Surrogate-model predictions

| crystal | symmetry | system | theory | result |
|---|---|---|---|---|
| hexagonal La2O3 | - | C_O-Ga_La complex | ML-estimated HSE06 | charge-neutral pair binding energy 1.35 eV |
| α-quartz SiO2 | - | nearest-neighbour pair of interstitial O and substitutional Re on the Si site | ML-HSE06 | pair binding energy (Re_Si(+1) + O_i(0) → Re_Si–O_i(+1)) 2.88 eV |
| zinc-blende GaP | - | nearest-neighbor pair of Si on the Ga site and As substituting for Ga | ML-HSE06 | charge-neutral pair binding energy 0.19 eV |
| In0.5Ga0.5As, with In and Ga in alternate (001) planes (the real alloy is mostly random) | - | complex of calcium on the indium site and a vacancy on the gallium site | estimated HSE06 | binding energy of the pair in charge state -2 0.08 eV |
| 2H-AlN | - | C substituting for N next to W replacing an Al atom | ML-predicted HSE06 | binding energy (attraction positive) for C_N(-1) + W_Al(0) → C_N–W_Al(-1) 0.58 eV |
| 3C-SiC | F-43m | substitutional Y on the C site and an extra Na atom between lattice sites side by side | surrogate HSE06 | binding energy (positive if they attract) (Y_C(+1) + Na_i(+1) → Y_C–Na_i(+2)) 0.35 eV |
| monoclinic HfO2 | - | La_Hf substitutional defect in the first coordination shell of an interstitial N atom | ML-HSE06 | binding energy of the -1 complex 0.46 eV |
| sphalerite ZnTe | - | Ag on Zn's site next to C on Te's site | ML-HSE06 | binding energy (positive if they attract) (between neutral defects) 0.47 eV |